# Neural-network predictions for real and hypothetical materials

Compound & Symmetry & Theory & Formation energy [eV per atom] \\
\hline
NaZrF5 & P21/c & ML-r2SCAN+rVV10 & -3.80 \\
Hf5Zr6Sn & Immm & ML-r2SCAN & -0.06 \\
C18H9BBrF2N3 & P-1 & ML-r2SCAN+rVV10 & -0.15 \\
Ti6Pt7Ge16 & Fm-3m & ML-r2SCAN & -0.39 \\